Q: What does ML-r2SCAN give for the a-SiO2/a-HfO2 heterostructure with a ternary oxide interlayer of 50 cation% Ba and 50 cation% Zr (remark: a learned potential made the glass; this method failed a lab check; the HfO2 is largely crystalline)?
A: The ΔVt is -0.860 V.

Q: What does ML-r2SCAN give for the a-SiO2/a-HfO2 heterostructure with a ternary oxide interlayer of 75 cation% La and 25 cation% Mo (remark: a learned potential made the glass; this method failed a lab check; the HfO2 is largely crystalline)?
A: The ΔVt is -0.517 V.

Task: estimate the ML-r2SCAN result for the a-SiO2/a-HfO2 heterostructure with a ternary oxide interlayer of 75 cation% Ca and 25 cation% Ta (remark: a learned potential made the glass; this method failed a lab check; the HfO2 is largely crystalline).
Answer: ΔVt -0.703 V

Q: What does ML-r2SCAN give for the a-SiO2/a-HfO2 heterostructure with a ternary oxide interlayer of 75 cation% B and 25 cation% Pm (remark: a learned potential made the glass; this method failed a lab check; the HfO2 is largely crystalline)?
A: The ΔVt is -0.295 V.

Q: What does ML-r2SCAN give for a-SiO2/(Ge,V)Ox/a-HfO2 (interlayer with Ge:V = 50:50 and 10.9×10¹⁴ cations cm⁻²) (remark: a learned potential made the glass; this method failed a lab check; the HfO2 is largely crystalline)?
A: The ΔVt is -0.179 V.

Q: What does ML-r2SCAN give for the a-SiO2/a-HfO2 heterostructure with a ternary oxide interlayer of 75 cation% Tc and 25 cation% Na (remark: a learned potential made the glass; this method failed a lab check; the HfO2 is largely crystalline)?
A: The ΔVt is -0.720 V.

Task: estimate the ML-r2SCAN result for the a-SiO2/a-HfO2 heterostructure with a ternary oxide interlayer of 50 cation% B and 50 cation% Pm (remark: a learned potential made the glass; this method failed a lab check; the HfO2 is largely crystalline).
Answer: ΔVt -0.371 V

Q: What does ML-r2SCAN give for the a-SiO2/a-HfO2 heterostructure with a ternary oxide interlayer of 50 cation% In and 50 cation% Nd (remark: a learned potential made the glass; this method failed a lab check; the HfO2 is largely crystalline)?
A: The ΔVt is -0.383 V.

Q: What does ML-r2SCAN give for a-SiO2/TlO_x/a-HfO2 (10.9×10¹⁴ Tl atoms/cm² in the interlayer) (remark: a learned potential made the glass; this method failed a lab check; the HfO2 is largely crystalline)?
A: The ΔVt is -1.157 V.

Task: estimate the ML-r2SCAN result for amorphous SiO2/HfO2 with an oxide layer of 75% Ag and 25% Sr (remark: a learned potential made the glass; this method failed a lab check; the HfO2 is largely crystalline).
Answer: ΔVt -1.058 V

Task: estimate the ML-r2SCAN result for the a-SiO2/a-HfO2 heterostructure with a ternary oxide interlayer of 75 cation% Ra and 25 cation% Zr (remark: a learned potential made the glass; this method failed a lab check; the HfO2 is largely crystalline).
Answer: ΔVt -0.923 V

Q: What does ML-r2SCAN give for the a-SiO2/a-HfO2 heterostructure with a ternary oxide interlayer of 50 cation% Dy and 50 cation% Po (remark: a learned potential made the glass; this method failed a lab check; the HfO2 is largely crystalline)?
A: The ΔVt is -0.721 V.

Q: What does ML-r2SCAN give for the a-SiO2/a-HfO2 heterostructure with a ternary oxide interlayer of 75 cation% Nb and 25 cation% Ge (remark: a learned potential made the glass; this method failed a lab check; the HfO2 is largely crystalline)?
A: The ΔVt is -0.188 V.

Q: What does ML-r2SCAN give for the a-SiO2/a-HfO2 heterostructure with a ternary oxide interlayer of 50 cation% Ca and 50 cation% Zr (remark: a learned potential made the glass; this method failed a lab check; the HfO2 is largely crystalline)?
A: The ΔVt is -0.494 V.

Task: estimate the ML-r2SCAN result for amorphous SiO2/HfO2 with an oxide layer of 75% In and 25% Mo (remark: a learned potential made the glass; this method failed a lab check; the HfO2 is largely crystalline).
Answer: ΔVt -0.157 V

Q: What does ML-r2SCAN give for amorphous SiO2/HfO2 with an oxide layer of 75% Th and 25% Nb (remark: a learned potential made the glass; this method failed a lab check; the HfO2 is largely crystalline)?
A: The ΔVt is -0.289 V.